A fitted model's guesses for known or invented materials (not simulated directly).

Compound & Space group & Method & Result \\
\hline
TiMnCoTeO8 & Cmmm & ML-r²SCAN+U & linear pressure coefficient of E$_g$ 5 meV/GPa \\
V$_2$GeTe$_6$ & P$\bar{3}$1m & ML-r²SCAN+rVV10 & Poisson coefficient 0.261 \\